This document contains no calculations or measurements, only machine-learned estimates of what each named method would give. Some random noise has been added.

The predicted interfacial work of separation (both surfaces relaxed, impurity retained by the one that binds it more strongly) for TiN (001) on HfSi (111) with B at a coverage of 0.55 ML trapped beneath the film (remark: not checked against measurements), using estimated r2SCAN, is 0.99 J m-2.
Using estimated r2SCAN, we find that the solute segregation energy (energy with the dopant at its preferred interface site less that with it in the semiconductor) for the Bi_Si substitutional defect where TiAl (L10) meets Si (100) (remark: an idealized interface) is about -1.56 eV.
With the estimated r2SCAN functional, the energy of segregation (dopant at the optimal interface site minus dopant in the semiconductor) for one Zr atom in an interstitial position at the interface that Si (100) forms with ScNiGa2 (remark: an idealized interface) works out to -2.2 eV.
This section concerns the dopant-decorated vacancy Bi2InV in diamond-cubic germanium (No. 227) (remark: all defects neutral), whose total binding energy in estimated HSE06 is 4.3 eV.
The table lists the estimated r2SCAN interfacial work of separation for Ni (111) in contact with RuO2 (110) across an interface containing a sheet density of 1.3e15 S atoms per cm² (remark: not checked against measurements) as 0.14 J m-2.
Going by estimated r2SCAN, the relaxed work of adhesion for Rh (001) on ThO2 (111) with C at a dose of 6.5e14 cm^-2 between them (remark: not checked against measurements) should be about 0.7 J m-2.
In this work, the segregation energy (negative when the best interface site is more stable than a site inside the semiconductor) for substitutional As on the Si site at the interface of MoN on Si (110) (remark: an idealized interface) at the estimated r2SCAN level is -0.9 eV.
